Estimates from a network trained on simulations for materials that may not exist (not simulated directly):

[ML-r2SCAN with HSE06 band edges] ZrOs contact to 3C-SiC(001) (remark: this method failed a lab check): Schottky barrier Φ_n = 0.37 eV
[ML-DFT (r2SCAN)] NiSi (nickel monosilicide) in Pnma, (100)-oriented surface: electron work function = 4.83 eV
[ML-DFT (r2SCAN)] CuSrSeF in P4/nmm, (100)-oriented surface, from the bulk band edges: E_vac − E_VBM = 3.51 eV
[ML-r2SCAN+rVV10] non-crystalline Si₀.₉₁Ge₀.₀₅La₀.₀₄OxNy (N/(N+O) = 0.5) (remark: a learned potential made the glass): mass per unit volume = 3.01 g/cm³
[ML-r2SCAN with HSE06's shift] amorphous Cu64Sr36 oxide (remark: a learned potential made the glass; this method failed a lab check): predicted optical band gap (Tauc) = 3.41 eV
[ML-r2SCAN+U] Ba3La8Mn4CuO24 in P-421m: rigidity modulus = 69 GPa
[ML-DFT (r2SCAN)] Mo3Os on Si(001), with segregated N: interface energy per unit area = 0.54 J/m^2
[ML-r2SCAN+rVV10] Fm-3m BaF2(111) on F-43m InP(111)B (remark: this method failed a lab check): work of interfacial separation = 0.54 J/m^2
[ML-DFT (PBEsol)] La6As5Se in C2/m: bulk modulus B_0 = 72 GPa
[ML-r2SCAN+rVV10] non-crystalline TiO₂-ZrO₂-La₂O₃ (27.1 mol% ZrO₂ and 4.2 mol% La₂O₃, balance TiO₂) (remark: a learned potential made the glass): energy of formation ΔE_f = -3.46 eV per atom
[ML-RPBE] Ag4Au3Zn in C2/m, (20-1) surface: RPBE adsorption energy of HCOO = -0.53 eV
[ML-HSE06 with spin-orbit coupling where it matters, averaged at 300 K, over all directions] Zn₂SrNa₂S₄ in Cc: average effective mass of holes with the HSE06 hybrid functional = 1.04 m_0
[ML-r2SCAN+rVV10] ScNaGeS₃ in P2₁/m: hole effective mass = 0.91 m_0
[ML-DFT (r2SCAN)] Sc8Ta4Nb3Al2Rh4 in P21/m: predicted electronic band gap = 0.00 eV
[ML-DFT (r2SCAN)] InZn₁₉Sc₃La₄ in P31m: bulk modulus B_0 = 76 GPa
[ML-DFT (r2SCAN)] CuZr₃N in Cmcm, (130)-oriented surface: electron work function = 3.69 eV
[ML-r2SCAN+rVV10] MgCa₂Br₆ in P2₁/c: effective mass of electrons = 0.46 m_0
[ML-r2SCAN with hybrid band edges] 4H-SiC–a-In₂Si₂O₇ interface (remark: a learned potential made the glass; this method failed a lab check): electron tunneling barrier = -0.76 eV
[ML-HSE06 + SOC] Cd₀.₃₇₅Mg₀.₆₂₅Se₀.₀₆₂₅Te₀.₉₃₇₅/HgTe heterojunction, pseudomorphic on CdTe(001) (remark: this method failed a lab check): E_v(Cd₀.₃₇₅Mg₀.₆₂₅Se₀.₀₆₂₅Te₀.₉₃₇₅) - E_v(HgTe) = -0.81 eV
[ML-DFT (r2SCAN)] Cr in Au at 450 K: free energy of grain boundary segregation = -0.09 eV
[ML-DFT (r2SCAN)] amorphous Ag28Ge14Si58 (remark: a learned potential made the glass): ε_s = 19.5
[ML-r2SCAN+rVV10] I4/mmm Gd2BiO2(001) on R-3m Th3N4(0001) (remark: this method failed a lab check): work of interfacial separation = 1.71 J/m^2
[ML-DFT (r2SCAN)] BaMg3Sc24V2O45 in P212121: static dielectric constant = 22.2
[ML-r2SCAN+rVV10] amorphous Ge23As5Se68Te4 (remark: a learned potential made the glass): mass per unit volume = 4.23 g/cm³
[ML-DFT (r2SCAN)] ZnCdSbF in P4/nmm, Cd/Zn site exchange, charge: 0: site-exchange energy for two neighboring atoms = 0.39 eV
[ML-r2SCAN+rVV10] YSrBSe₄ in P2₁/m: E_f = -1.53 eV per atom
[ML-DFT (r2SCAN)] non-crystalline Si₀.₆₁Ta₀.₂₅Mg₀.₁₄OxNy (N/(N+O) = 0.23) (remark: a learned potential made the glass): predicted band gap including tail states = 2.76 eV
[ML-r2SCAN with HSE06 band edges] VNi₂Ga contact to AlGaN₂(101̄0) (remark: this method failed a lab check): Schottky barrier Φ_n = 1.77 eV
[ML-DFT (r2SCAN)] Ga₄MgCo₃ in R3, (101̄1)-oriented surface: O adsorption energy (r2SCAN) = -0.75 eV
[ML-DFT (r2SCAN)] ZnPt₁₄Pd in Amm2: Drude plasma frequency = 4.89 eV
[ML-DFT (r2SCAN)] HfMg₂O₄ in Imma: rigidity modulus = 74 GPa
[ML-r2SCAN with HSE06's shift] amorphous Si56Al26Zr18 oxynitride with 52% N (remark: a learned potential made the glass; this method failed a lab check): predicted optical band gap (Tauc) = 3.77 eV